Approximate values: calculated results with some random noise added.

For N_O in tetragonal HfSiO4 (I41/amd), approximate PBE0 gives the acceptor level (0/−) above E_v as about 2.6 eV.
If you need the acceptor level (0/−) above E_v for the (Ge_Si–Pt_Si) defect complex in Si, approximate DFT (r2SCAN) gives 0.5 eV.
Evaluating the transition level (−/3−) above E_v for the (Ge_Zr–N_O) defect complex in monoclinic ZrO2 (P21/c) with approximate hybrid DFT (HSE06) gives about 3.9 eV.
The table lists the approximate hybrid DFT (HSE06) double donor level (2+/+) above E_v for Sr on Hf's site next to Y on Hf's site in HfO2 (Pca21) (remark: the host may rearrange around Sr_Hf–Y_Hf(+2); the host may rearrange around Sr_Hf–Y_Hf(+1)) as about 0.12 eV.
As for the (Hf_Al–Hf_Al) defect complex in alpha-Al2O3 (R-3c) (remark: some electrons of Hf_Al–Hf_Al(-3) may be the host's own), the triple acceptor level (2−/3−) above E_v with approximate hybrid DFT (HSE06) comes out at about 7.96 eV.
